# Estimates from a network trained on simulations for possibly hypothetical materials

ordered NiGa0.25Al0.75 (P4/mmm) by ML-DFT-r2SCAN -> estimated band gap 0.00 eV